Surrogate-model predictions

Crystal; Space group; System; Theory; Result
alpha-germanium; -; defect pair of a tellurium substitutional and vanadium at an interstitial site; ML-predicted HSE06; pairing energy (Fermi level at the conduction band minimum, isolated defects minus complex) 0.64 eV
monoclinic gallium(III) oxide; -; Na_Ga-Ti_Ga pair; ML-HSE06; pairing energy (Na_Ga′′ + Ti_Ga^{•} ⇌ (Na_Ga–Ti_Ga)′, isolated defects minus complex) 1.19 eV
wurtzite gallium(III) nitride; -; C_N-Ca_Ga pair; ML-predicted HSE06; pairing energy (neutral defects, isolated defects minus complex) 0.76 eV
monoclinic hafnia; No. 14; Zr_Hf-Co_i pair; estimated HSE06; pairing energy (Zr_Hf^{×} + Co_i^{•••} ⇌ (Zr_Hf–Co_i)^{•••}, isolated defects minus complex) 0.07 eV
SiC; P63mc; N migration by the interstitial mechanism, 4H, charge -2; surrogate HSE06; migration barrier 2.08 eV
anatase titania; No. 141; Ba_Ti-Co_i pair; ML-estimated HSE06; pairing energy (Fermi level at the conduction band minimum, isolated defects minus complex) 0.26 eV
orthorhombic disilicon dinitride oxide; -; interstitial ruthenium diffusion, charge state +2; ML-predicted r2SCAN; migration barrier 0.81 eV
zinc-blende cadmium telluride; -; vacancy-mediated sulfur diffusion on the tellurium sublattice, charge state +1; estimated r2SCAN; migration barrier 1.41 eV